Machine-learning estimates, not calculations

[ML-estimated HSE06] periclase (MgO), (Be(Mg) + Sc(Mg)) complex (remark: shallow levels aren't counted): (+2/+1) level relative to the valence band maximum = 0.04 eV
[ML-HSE06] monoclinic HfO2 (P21/c), N on O's site next to N on O's site (remark: shallow levels aren't counted): (+1/-2) level relative to the valence band maximum = 2.59 eV
[ML-HSE06] rhombohedral LaAlO3 (R-3c), (F(O) + Ge(Al)) complex (remark: shallow levels aren't counted): (+1/0) level relative to the valence band maximum = 4.98 eV
[ML-HSE06] wurtzite AlN (P6_3mc), (As(N) + B(Al)) complex (remark: shallow levels aren't counted): (+1/0) level relative to the valence band maximum = 1.46 eV
[ML-predicted HSE06] 4H-SiC, (S(C) + Sr(Si)) complex (remark: shallow levels aren't counted): (+1/0) level relative to the valence band maximum = 0.87 eV
[ML-estimated HSE06] monoclinic ZrO2 (P21/c), Fe on Zr's site next to N on O's site (remark: shallow levels aren't counted): (+1/-2) level relative to the valence band maximum = 2.31 eV
[ML-estimated HSE06] BN (F-43m), I on N's site next to interstitial Fe (remark: shallow levels aren't counted): (+2/+1) level relative to the valence band maximum = 3.62 eV
[estimated HSE06] HfZrO4 (Pc), B on Zr's site next to P on Zr's site, an ordered alloy (remark: shallow levels aren't counted): (+3/+2) level relative to the valence band maximum = 0.46 eV
[ML-predicted HSE06] α-quartz GeO2, (N(O) + Te(O)) complex (remark: shallow levels aren't counted): (+2/+1) level relative to the valence band maximum = 1.59 eV
[estimated HSE06] hafnon (HfSiO4), (Fe(Si) + S(O)) complex (remark: shallow levels aren't counted): (+2/+1) level relative to the valence band maximum = 1.65 eV
[ML-predicted HSE06] rutile SnO2 (P42/mnm), Re on Sn's site next to interstitial Na (remark: shallow levels aren't counted): (+4/+3) level relative to the valence band maximum = 1.32 eV
[ML-estimated HSE06] cubic Y2O3 (Ia-3), P on O's site next to Si on O's site (remark: shallow levels aren't counted): (+1/0) level relative to the valence band maximum = 3.58 eV
[ML-estimated HSE06] α-quartz SiO2 (P3_221), (Sc(Si) + Sn(Si)) complex (remark: shallow levels aren't counted): (0/-1) level relative to the valence band maximum = 1.71 eV
[ML-predicted HSE06] zinc-blende InP (F-43m), C on P's site next to Si on P's site (remark: shallow levels aren't counted): (+2/-2) level relative to the valence band maximum = 0.42 eV
[ML-estimated HSE06] Si2N2O (Cmc2_1), (Ti(Si) + V(N)) complex (remark: shallow levels aren't counted): (+1/0) level relative to the valence band maximum = 2.5 eV
[surrogate HSE06] theta-Al2O3, (P(Al) + Zn(Al)) complex (remark: shallow levels aren't counted): (-1/-3) level relative to the valence band maximum = 6.23 eV